Q: What does ML-DFT-r2SCAN give for MoFeNiPt [I4̄m2]?
A: The plasma frequency is 4.56 eV.

Q: What does ML-DFT-r2SCAN give for Ca4Pt [I4/mmm]?
A: The plasma frequency is 3.27 eV.

Q: What does ML-DFT-r2SCAN give for ScSnS [P4/nmm]?
A: The plasma frequency is 5.55 eV.

Q: What does ML-r2SCAN, from the Fermi surface give for Zr3TiN [Cmcm]?
A: The directionally averaged Drude plasma energy is 2.58 eV.

Task: estimate the ML-r2SCAN+rVV10 result for Ir2RhTe6 [P-31m].
Answer: plasma frequency 3.90 eV

Q: What does ML-DFT-r2SCAN give for Dy2ZnB12Ir5W3 [P-6m2]?
A: The plasma frequency is 2.85 eV.

Task: estimate the ML-DFT-r2SCAN result for Rh₂AuIn₂ [P4/mbm].
Answer: plasma frequency 4.54 eV

Q: What does ML-DFT-r2SCAN give for CrIr6Ge5 [Cmmm]?
A: The plasma frequency is 3.34 eV.

Q: What does ML-DFT-r2SCAN give for Na₄Li₈Ca₃In₁₅ [Pm3̄m]?
A: The plasma frequency is 4.21 eV.

Task: estimate the ML-DFT-r2SCAN result for Ba2Sc4InGe2Pt5 [C2/c].
Answer: plasma frequency 2.24 eV

Task: estimate the ML-DFT-r2SCAN result for La₆NbSn₈As₉ [Cm].
Answer: plasma frequency 2.22 eV

Task: estimate the ML-DFT-r2SCAN result for Sr₂Cu₂Si₄PdRh [I4̄m2].
Answer: plasma frequency 4.74 eV

Q: What does ML-DFT-r2SCAN give for Sr₃Hg₂ [P4/mbm]?
A: The plasma frequency is 2.86 eV.

Q: What does ML-DFT-r2SCAN give for Ca₂Cu₇Zn₃ [P2/m]?
A: The plasma frequency is 6.15 eV.

Task: estimate the ML-r2SCAN+rVV10 result for Ba₂Ag₃SnBi₄ [P4̄m2].
Answer: plasma frequency 4.05 eV

Task: estimate the ML-DFT-r2SCAN result for BaV [Cmcm].
Answer: intraband plasma energy at the r2SCAN level 2.12 eV

Task: estimate the ML-DFT-r2SCAN result for Ti₂Sb₉Al [P4/mmm].
Answer: plasma frequency 3.49 eV

Task: estimate the ML-DFT-r2SCAN result for Sm11Ni4In9 [Cmmm].
Answer: plasma frequency 2.47 eV

Q: What does ML-DFT-r2SCAN give for TcMn₂C [P6₃/mmc]?
A: The intraband plasma energy at the r2SCAN level is 2.75 eV.

Q: What does ML-DFT-r2SCAN give for YRu₄B₄ [I4₁/acd]?
A: The plasma frequency is 2.07 eV.

Q: What does ML-DFT-r2SCAN give for Sr₂Cu₆Ge₃ [Cmmm]?
A: The plasma frequency is 4.45 eV.

Q: What does ML-DFT-r2SCAN give for ZrV₅Mo₆ [Immm]?
A: The plasma frequency is 6.52 eV.

Task: estimate the ML-r2SCAN+rVV10 result for Sr₂ScTe₃ [P2₁/m].
Answer: plasma frequency 1.56 eV

Q: What does ML-DFT-r2SCAN give for Mo₅AlFe₆ [Pm3̄m]?
A: The plasma frequency is 3.43 eV.